Machine-learning estimates for possibly hypothetical materials.

Compound & Space group & Case & Theory & Ionization energy [eV] \\
\hline
K$_3$Pb$_2$NpS$_6$ & C2/m & (10$\bar{1}$) face, from the bulk band edges & ML-DFT-HSE06 & 4.93 \\
YAgSe$_2$ & C2/m & (112) face, from the bulk band edges & ML-DFT-r2SCAN & 5.34 \\
Bi5As11O23 & P1 & (01-1) surface, from the bulk band edges & ML-DFT-r2SCAN & 5.49 \\
HgBi$_2$O$_4$ & R$\bar{3}$m & (0001) face, from the bulk band edges & ML-r2SCAN+rVV10 & 4.92 \\
V$_2$SeO$_6$ & P4$_2$/mnm & (100) face, from the bulk band edges & ML-DFT-HSE06 & 7.69 \\
AsOF$_3$ & P$\bar{1}$ & (100) face, from the bulk band edges & ML-r2SCAN+rVV10 & 9.98 \\
BaSeH & C2/m & (111) face, from the bulk band edges & ML-DFT-r2SCAN & 4.53 \\
InAl3As4 & I-42m & (110) surface, from the bulk band edges & ML-r2SCAN+rVV10 & 5.51 \\